Estimated by a model fitted to DFT

[ML-estimated HSE06] α-Al2O3, La occupying one Al site paired with Fe at a site normally held by Al at nearest-neighbour distance: fixed-charge binding energy (q = -1) = 0.27 eV
[surrogate HSE06] 3C-SiC (F-43m), nearest-neighbour configuration of F on the Si sublattice and the P_C substitutional defect (remark: shallow levels aren't counted): transition level above valence band (+1/0) = 1.38 eV
[ML-HSE06] anatase TiO2, Cl_O-Sb_Ti pair: association energy for Cl_O(+3) + Sb_Ti(+1) → Cl_O–Sb_Ti(+4) = -0.45 eV
[ML-HSE06] bixbyite In2O3 (Ia-3), La on In's site next to N on O's site: binding energy for all-neutral constituents = -0.16 eV
[estimated HSE06] wurtzite GaN, 1NN complex of P on the Ga sublattice with C at an interstitial site (remark: shallow levels aren't counted): ε(+4/+3) above the valence band maximum = 0.13 eV
[ML-HSE06] 2H-WS2 (P63/mmc), Ga atom occupying a S site paired with substitutional Sr on the W sublattice: binding energy of the neutral pair = 1.42 eV
[ML-predicted HSE06] α-quartz SiO2, 1NN complex of a single P atom replacing Si with the K_i defect (remark: shallow levels aren't counted): (+2/0) level measured from the valence band maximum = 4.36 eV
[surrogate r2SCAN] CdTe, Sn interstitial in the +4 charge state, zinc-blende: rate-limiting migration barrier = 1.3 eV